Estimates, from a fitted model

Columns: ML-estimated α_L [10⁻⁶/K]; ML-estimated Debye temperature [kelvins]; ML-estimated average volume per atom [Å^3]
LuCr0.9Mg0.1O3 = 8.4 502 10.71
Pd0.2Mn1.8V2O7 = 7.3 410 12.90
Ta4SnC3 = 7.5 379 13.13
ZrC0.79N0.21 (space group Fm-3m) = 7.5 685 12.88
As2Co3O14Si3 = 8.0 514 11.59
Ti2N2O (space group Cmc21) = 6.2 575 12.22
Lu5Rh3Cl2O11 = 9.4 301 13.56
Mg2FeBr6 = 22.3 184 26.3
HfAl2O5 = 7.7 600 10.72
Ce3SnN0.91O0.072H0.008 = 11.8 241 24.7
Sr4SbPO = 15.5 270 28.2
La2CoPtSe1.2O4.8 = 10.6 300 14.84
As2FeNiO7 = 9.3 425 11.81
HoB3.25N0.75 = 7.1 722 9.54
Sr5Sb3S12F = 16.8 245 25.2
Ca2SrAs2 (space group P-3m1) = 15.4 267 30.3
Cl0.1Cr2.9 = 8.7 579 12.19
AsO = 33.7 219 17.43
Hf5C3 (space group I4/mcm) = 6.3 377 15.09
CsAg2AsO4 = 16.9 189 17.51
As2Zr2O7 = 10.7 412 13.50
Sr4Ce3DyO10 = 10.2 378 16.27
Si1.98Ge0.02Ni = 11.7 453 13.19
MnSnN2 (space group Pna21) = 5.9 438 13.39